Surrogate-model predictions

[ML-estimated HSE06] anatase TiO2 in I41/amd, complex of Sr occupying one Ti site and Al on the Ti sublattice at nearest-neighbour separation: neutral-state association energy = 1.01 eV
[surrogate HSE06] cubic Sc2O3, complex of a B_Sc substitution and a Sc interstitial: complex binding energy for total charge +1 = 2.77 eV
[surrogate HSE06] BN in F-43m, Ga_N-Sr_B complex: binding energy (positive if they attract) (Ga_N(+2) + Sr_B(+1) → Ga_N–Sr_B(+3)) = 4.33 eV
[ML-HSE06] monoclinic Ga2O3, Ni on Ga's site next to Zn on Ga's site: equilibrium binding energy at the host's own trapped hole's level = 0.16 eV
[ML-predicted HSE06] HfZrO4 in Pc, Cu replacing a Hf atom next to interstitial K, an ordered alloy: binding energy, neutral complex from neutral partners = 5.52 eV
[estimated HSE06] diamond cubic Si, interstitial Cl next to interstitial Cu: pair binding energy for a Fermi level at mid-gap = 0.05 eV
[surrogate HSE06] argutite (GeO2), nearest-neighbor pair of Ga substituting for Ge and Ga substituting for Ge: binding energy (attraction positive) for Ga_Ge(-1) + Ga_Ge(-1) → Ga_Ge–Ga_Ge(-2) = -0.44 eV
[ML-HSE06] germanium, Sn_Ge-Te_Ge pair: energy released by the reaction Sn_Ge(0) + Te_Ge(+2) → Sn_Ge–Te_Ge(+2) = 0.06 eV
[ML-predicted HSE06] diamond, first-neighbour pair formed by one Zn atom in place of a host C atom and the Ga-on-C substitution: binding energy for Ga_C(+1) + Zn_C(+1) → Ga_C–Zn_C(+2) = 4.02 eV
[ML-estimated HSE06] rutile SnO2, vacancy left by a missing Sn atom adjacent to Ti on the Sn sublattice: defect-pair binding energy for Ti_Sn(+2) + v_Sn(0) → Ti_Sn–v_Sn(+2) = 1.77 eV
[ML-HSE06] wurtzite AlN in P63mc, one Sr atom in place of a host Al atom immediately neighbouring one Y atom in place of a host Al atom: pair binding energy for a Fermi level at the valence band's top = -0.1 eV
[ML-estimated HSE06] wurtzite GaN, Ga at an interstitial site next to Fe on the Ga sublattice: binding energy in the neutral charge state = 2.39 eV
[ML-estimated HSE06] rock-salt MgO, one Br atom in place of a host O atom in the first coordination shell of the Nb-on-Mg substitution: binding energy for Br_O(+1) + Nb_Mg(+3) → Br_O–Nb_Mg(+4) = -1.16 eV
[ML-predicted HSE06] zinc-blende SiC, single Cu interstitial with Al substituting for Si as its nearest neighbour: pair binding energy for a Fermi level at the valence band's top = 0.63 eV
[estimated HSE06] o-HfO2 in Pca21, nearest-neighbour configuration of the Cu_Hf substitutional defect and a single Lu atom replacing Hf: charge-neutral pair binding energy = 1.01 eV
[estimated HSE06] zinc-blende GaAs in F-43m, Cd_Ga-S_As pair: binding energy (positive if they attract) (Cd_Ga(-1) + S_As(+1) → Cd_Ga–S_As(0)) = 0.65 eV
[ML-estimated HSE06] zinc-blende GaP, single In atom replacing Ga immediately neighbouring a vacancy left by a missing Ga atom: binding energy (positive if they attract) (Fermi level at the valence band's top) = 0.15 eV
[estimated HSE06] bixbyite In2O3, complex of beryllium in place of one indium atom and magnesium on the indium site: association energy for Be_In(+1) + Mg_In(0) → Be_In–Mg_In(+1) = 0.92 eV
[ML-estimated HSE06] hexagonal La2O3, first-neighbour pair formed by substitutional Ag on the La site and an extra F atom between lattice sites: association energy for Ag_La(0) + F_i(+1) → Ag_La–F_i(+1) = 0.95 eV
[surrogate HSE06] cubic Y2O3, S on O's site next to W on Y's site: fixed-charge binding energy (q = -2) = 1.33 eV
[surrogate HSE06] wurtzite ZnO in P63mc, F on O's site next to P on O's site: binding energy of the pair in charge state +2 = -0.26 eV
[ML-HSE06] fluorite CaF2, Al_Ca-Ni_i complex: charge-neutral pair binding energy = 1.22 eV
[surrogate HSE06] α-Al2O3 in R-3c, Si_Al-Si_Al complex: binding energy for Si_Al(-1) + Si_Al(+1) → Si_Al–Si_Al(0) = 1.1 eV
[estimated HSE06] bulk 2H-MoS2, La on the Mo site next to Zn at a Mo site: binding energy (positive if they attract) (Fermi level at the conduction band's bottom) = -0.43 eV
[ML-estimated HSE06] zinc-blende ZnS, interstitial copper beside phosphorus replacing a zinc atom: binding energy with the Fermi level at the valence band's top = -0.43 eV
[surrogate HSE06] Si2N2O in Cmc21, H atom at an interstitial site beside Li at a Si site: binding energy of the pair in charge state -4 = -1.25 eV
[surrogate HSE06] romarchite (SnO), substitutional S on the O sublattice paired with a N atom at an interstitial site: energy gain upon S_O(0) + N_i(+1) → S_O–N_i(+1) = 0.09 eV
[ML-estimated HSE06] zinc-blende InP, Na interstitial next to a vacancy on the P sublattice: binding energy (positive if they attract) (v_P(+1) + Na_i(+1) → v_P–Na_i(+2)) = 0.09 eV
[ML-predicted HSE06] CuAu-I ordered InGaAs2 in P-4m2, Mg on the Ga sublattice and the S_As substitutional defect on neighbouring sites, an ordered alloy: reaction energy gain for Mg_Ga(-1) + S_As(+1) → Mg_Ga–S_As(0) = 0.73 eV
[ML-HSE06] alpha-quartz SiO2 in P3221, Ca_Si substitution paired with F on the O site: binding energy for E_F pinned at the valence band's top = 1.35 eV
[surrogate HSE06] β-Si3N4, nearest-neighbour pair of S at a site normally held by N and Mg on the Si sublattice: neutral-state association energy = 5.5 eV
[surrogate HSE06] zinc-blende SiGe in F-43m, B replacing a Si atom next to Be in place of one Ge atom, an ordered alloy: binding energy of the -1 complex = -0.61 eV